## amorphous In26Ge4Se65S5
ML-r2SCAN+rVV10 results
remark: a learned potential made the glass
mass density: 5.03 g cm⁻³

## AlCo2Cu2AsP2 (space group C2)
ML-PBEsol results
room-temperature resistivity: 37.2 micro-ohm cm

## interface between AlLa and amorphous HfO2, with 7 interfacial O atoms per nm²
ML-r²SCAN results
remark: a learned potential made the glass
unrelaxed Wad: 3.13 J/m^2

## orthorhombic SrCa(CO3)2 (space group Pmc21, No. 26), substitutional fluorine on the oxygen site
ML-HSE06 results
remark: further charges may be stable
(+1/0) CTL above the VBM: 3.77 eV